ML-r²SCAN with HSE06 band edges gives Nb3Te on Ge(001) (remark: this method failed a lab check) an electron barrier height of 0.6 eV.
ML-r²SCAN with HSE06 band edges predicts that Mg5Ga2 on GaN(10-10) (remark: this method failed a lab check) has an electron barrier height of 1.1 eV.
ML-r²SCAN with HSE06 band edges predicts that LaS on c-BN(001) (remark: this method failed a lab check) has an electron barrier height of 3.1 eV.
ML-r²SCAN with HSE06 band edges predicts that RhO2 on 3C-SiC(110) (remark: this method failed a lab check) has an electron barrier height of 1.0 eV.
ML-r²SCAN with HSE06 band edges predicts that Pd3Sn on Si(001), with segregated Pt (remark: this method failed a lab check) has an electron barrier height of 0.7 eV.
ML-r²SCAN with HSE06 band edges gives a ZrGe₂/ZnSe (001) Schottky junction (remark: this method failed a lab check) an electron barrier height of 0.9 eV.
ML-r²SCAN with HSE06 band edges gives Nb2Se3 on 3C-SiC(001) (remark: this method failed a lab check) an electron barrier height of 0.2 eV.
ML-r²SCAN with HSE06 band edges gives Ca2In on 3C-SiC(001) (remark: this method failed a lab check) an electron barrier height of 0.5 eV.
ML-r²SCAN with HSE06 band edges gives a Mo₃Ga/Ge (001) Schottky junction (remark: this method failed a lab check) an electron barrier height of 0.6 eV.
ML-r²SCAN with HSE06 band edges predicts that V3Ir on AlN(000-1) (remark: this method failed a lab check) has an electron barrier height of 2.4 eV.
ML-r²SCAN with HSE06 band edges gives a Hf₅Ga₃/c-BN (001) Schottky junction (remark: this method failed a lab check) an electron barrier height of 3.0 eV.
ML-r²SCAN with HSE06 band edges predicts that a Mo₃Ga/CdZnTe₂ (001) Schottky junction (remark: this method failed a lab check) has an electron barrier height of 0.9 eV.
ML-r²SCAN with HSE06 band edges predicts that a GdSi₂/CdSe (0001) Schottky junction (remark: this method failed a lab check; 4f levels left out) has an electron barrier height of -0.4 eV.
ML-r²SCAN with HSE06 band edges predicts that a VSb₂/ZnO (0001̄) Schottky junction (remark: this method failed a lab check) has an electron barrier height of 0.4 eV.
ML-r²SCAN with HSE06 band edges predicts that a Mo/H-terminated diamond (111) Schottky junction (remark: this method failed a lab check) has an electron barrier height of 4.5 eV.
ML-r²SCAN with HSE06 band edges gives a ScNiSi/3C-SiC (001) Schottky junction (remark: this method failed a lab check) an electron barrier height of 0.4 eV.
ML-r²SCAN with HSE06 band edges predicts that an Y₂C/Ga₂AsSb (001) Schottky junction (remark: this method failed a lab check) has an electron barrier height of -0.2 eV.
ML-r²SCAN with HSE06 band edges gives a TaB₂/Ge (111) Schottky junction (remark: this method failed a lab check) an electron barrier height of 0.6 eV.
ML-r²SCAN with HSE06 band edges predicts that a MoB/GaN (0001) Schottky junction (remark: this method failed a lab check) has an electron barrier height of 1.3 eV.
ML-r²SCAN with HSE06 band edges predicts that PtSi on GaN(000-1) (remark: this method failed a lab check) has an electron barrier height of 0.7 eV.
ML-r²SCAN with HSE06 band edges gives a ZrH/β-Ga₂O₃ (100) Schottky junction (remark: this method failed a lab check) an electron barrier height of 0.2 eV.
ML-r²SCAN with HSE06 band edges gives TiGe2 on ZnO(10-10) (remark: this method failed a lab check) an electron barrier height of -0.3 eV.
ML-r²SCAN with HSE06 band edges predicts that Ni2B on O-terminated diamond(001) (remark: this method failed a lab check) has an electron barrier height of 3.0 eV.
ML-r²SCAN with HSE06 band edges gives a PdCoO₂/3C-SiC (110) Schottky junction (remark: this method failed a lab check) an electron barrier height of 0.4 eV.
ML-r²SCAN with HSE06 band edges predicts that a PdZn/ZnSe (001) Schottky junction (remark: this method failed a lab check) has an electron barrier height of 1.1 eV.
ML-r²SCAN with HSE06 band edges predicts that an OsO₂/ZnO (0001̄) Schottky junction (remark: this method failed a lab check) has an electron barrier height of 1.1 eV.
ML-r²SCAN with HSE06 band edges gives an In/N-terminated diamond (001) Schottky junction (remark: this method failed a lab check) an electron barrier height of 3.4 eV.
ML-r²SCAN with HSE06 band edges predicts that a Ni₂In₃/H-terminated diamond (001) Schottky junction (remark: this method failed a lab check) has an electron barrier height of 4.9 eV.
ML-r²SCAN with HSE06 band edges predicts that a TiPdGe/Si (001) Schottky junction, with Ir segregation (remark: this method failed a lab check) has an electron barrier height of 0.5 eV.
ML-r²SCAN with HSE06 band edges predicts that a CoSn₂/AlSb (001) Schottky junction (remark: this method failed a lab check) has an electron barrier height of 1.0 eV.
ML-r²SCAN with HSE06 band edges predicts that a NiAs/ZnO (0001̄) Schottky junction (remark: this method failed a lab check) has an electron barrier height of 0.5 eV.
ML-r²SCAN with HSE06 band edges gives a NbIr₃/Ge (110) Schottky junction (remark: this method failed a lab check) an electron barrier height of 0.5 eV.